Task: estimate the ML-r²SCAN+rVV10 with HSE06 band edges result for Au(111)/Hf-terminated SrHfO$_3$(101) (orthorhombic perovskite type).
Answer: n-type barrier height 3.3 eV

Task: estimate the ML-r²SCAN+rVV10 with HSE06 band edges result for In(101)/KCl(001) (rock salt type).
Answer: n-type barrier height 2.7 eV

Task: estimate the ML-r²SCAN+rVV10 with HSE06 band edges result for Zr(0001)/WO$_3$(010) (monoclinic tungsten trioxide type).
Answer: n-type barrier height 0.0 eV

Q: What does ML-r²SCAN+rVV10 with HSE06 band edges give for Au(001)/ZnGa$_2$O$_4$(001) (spinel type)?
A: The n-type barrier height is 1.5 eV.

Q: What does ML-r²SCAN+rVV10 with HSE06 band edges give for CuZn(110) on ThO2(111) (fluorite structure)?
A: The n-type barrier height is 2.7 eV.

Task: estimate the ML-r²SCAN+rVV10 with HSE06 band edges result for CuZn(110) on HfSiO4(101) (zircon structure).
Answer: n-type barrier height 3.5 eV

Q: What does ML-r²SCAN+rVV10 with HSE06 band edges give for Ni(111)/CeO$_2$(111) (fluorite type)?
A: The n-type barrier height is 0.8 eV.

Q: What does ML-r²SCAN+rVV10 with HSE06 band edges give for TiN(001)/YF$_3$(001) (β-YF3 type)?
A: The n-type barrier height is 2.9 eV.

Task: estimate the ML-r²SCAN+rVV10 with HSE06 band edges result for Pt$_3$Sn(111)/CaTiO$_3$(001) (orthorhombic perovskite type).
Answer: n-type barrier height 0.6 eV

Task: estimate the ML-r²SCAN+rVV10 with HSE06 band edges result for Cu(111)/BaWO$_4$(001) (scheelite type).
Answer: n-type barrier height 2.1 eV

Task: estimate the ML-r²SCAN+rVV10 with HSE06 band edges result for W(110) on Sr-ended SrSnO3(010) (orthorhombic perovskite structure).
Answer: n-type barrier height -0.2 eV

Q: What does ML-r²SCAN+rVV10 with HSE06 band edges give for Na(110)/AlF$_3$(11$\bar{2}$0) (rhombohedral trifluoride type)?
A: The n-type barrier height is 1.5 eV.

Task: estimate the ML-r²SCAN+rVV10 with HSE06 band edges result for Hf(0001)/MgO(001) (rock salt type).
Answer: n-type barrier height 2.4 eV

Task: estimate the ML-r²SCAN+rVV10 with HSE06 band edges result for Zr(0001)/Al$_2$O$_3$(0001) (corundum structure).
Answer: n-type barrier height 3.9 eV

Task: estimate the ML-r²SCAN+rVV10 with HSE06 band edges result for Al(001) on AlF3(11−20) (rhombohedral trifluoride structure).
Answer: n-type barrier height 1.6 eV

Task: estimate the ML-r²SCAN+rVV10 with HSE06 band edges result for Tl(0001)/Sr-terminated SrZrO$_3$(010) (orthorhombic perovskite type).
Answer: n-type barrier height 2.1 eV

Q: What does ML-r²SCAN+rVV10 with HSE06 band edges give for Bi(0001)/Bi$_2$O$_3$(010) (bismite type)?
A: The n-type barrier height is 1.4 eV.

Task: estimate the ML-r²SCAN+rVV10 with HSE06 band edges result for Cu(111)/Y$_2$SiO$_5$(001) (X2 oxyorthosilicate type).
Answer: n-type barrier height 3.4 eV

Task: estimate the ML-r²SCAN+rVV10 with HSE06 band edges result for Tl(0001)/CaO(110) (rock salt type).
Answer: n-type barrier height 2.0 eV

Task: estimate the ML-r²SCAN+rVV10 with HSE06 band edges result for Ag(001)/Li$_3$PO$_4$(010) (lithiophosphate type).
Answer: n-type barrier height 4.3 eV

Task: estimate the ML-r²SCAN+rVV10 with HSE06 band edges result for Sn(100)/PbO(001) (litharge type).
Answer: n-type barrier height 1.0 eV

Q: What does ML-r²SCAN+rVV10 with HSE06 band edges give for Ag(001)/LiTaO$_3$(11$\bar{2}$0) (lithium niobate type)?
A: The n-type barrier height is 1.1 eV.

Task: estimate the ML-r²SCAN+rVV10 with HSE06 band edges result for Cu$_3$Au(111)/ThO$_2$(111) (fluorite type).
Answer: n-type barrier height 2.7 eV

Task: estimate the ML-r²SCAN+rVV10 with HSE06 band edges result for Ga(010) on YAlO3(001) (orthorhombic perovskite structure).
Answer: n-type barrier height 3.3 eV

Q: What does ML-r²SCAN+rVV10 with HSE06 band edges give for CuPd(110)/BaO(001) (rock salt type)?
A: The n-type barrier height is 1.8 eV.

Task: estimate the ML-r²SCAN+rVV10 with HSE06 band edges result for Cr(110) on TiO2-ended BaTiO3(001) (cubic perovskite structure).
Answer: n-type barrier height -0.2 eV

Task: estimate the ML-r²SCAN+rVV10 with HSE06 band edges result for Cu(111)/LaGaO$_3$(120) (orthorhombic perovskite type).
Answer: n-type barrier height 2.4 eV

Q: What does ML-r²SCAN+rVV10 with HSE06 band edges give for Ni(111)/NaF(001) (rock salt type)?
A: The n-type barrier height is 4.0 eV.

Q: What does ML-r²SCAN+rVV10 with HSE06 band edges give for Bi(0001)/SrO-terminated SrTiO$_3$(001) (cubic perovskite type)?
A: The n-type barrier height is 2.1 eV.

Task: estimate the ML-r²SCAN+rVV10 with HSE06 band edges result for Cu$_3$Au(111)/HfSiO$_4$(100) (zircon type).
Answer: n-type barrier height 2.8 eV

Task: estimate the ML-r²SCAN+rVV10 with HSE06 band edges result for Mo(110)/BaO-terminated BaTiO$_3$(001) (cubic perovskite type).
Answer: n-type barrier height 0.6 eV

Q: What does ML-r²SCAN+rVV10 with HSE06 band edges give for Rh(111) on Zr-ended CaZrO3(010) (orthorhombic perovskite structure)?
A: The n-type barrier height is 2.7 eV.